Neural-network predictions for materials that may not exist:

[ML-r2SCAN and r2SCAN+rVV10] CdSSr₄Te₄ (space group Imm2): ε_∞ = 5.64
[ML-r2SCAN and r2SCAN+rVV10] strontium yttrium selenide SrY₂Se₄ (space group I4̄2d): ε_∞ = 7.43
[ML-r2SCAN and r2SCAN+rVV10] RbSnBi (space group C2221): ε_∞ = 13.5
[ML-r2SCAN and r2SCAN+rVV10] MgSeTe (space group Pmn2₁): ε_∞ = 7.85
[ML-r2SCANh] calcium chromium rhodium oxide Ca₃CrRh₂O₁₂ (space group Pna2₁): ε_∞ = 5.89
[ML-r²SCAN] ThHfN2Te (space group I-4m2): ε_∞ = 8.8
[ML-r²SCAN] AsLaOS₂ (space group P4/nmm): electronic part of the relative permittivity at the r²SCAN level = 17.7
[ML-HSE06] lanthanum manganese iridium oxide La₃MnIr₅O₁₄ (space group P321): ε_∞ = 6.22
[ML-HSE06] strontium tin vanadium oxide Sr₁₁SnV₂₄O₇₂ (space group Pm): ε_∞ = 3.79
[ML-HSE06, on the structure from r2SCAN+U] magnesium tungsten oxide MgW₄O₉ (space group P4/n): ε_∞ = 5.91
[ML-r²SCAN] praseodymium bismuth selenide PrBi₃Se₆ (space group P2₁/m): electronic part of the relative permittivity at the r²SCAN level = 11.7
[ML-HSE06] B₂BrIO₂ (space group P1): ε_∞ = 3.00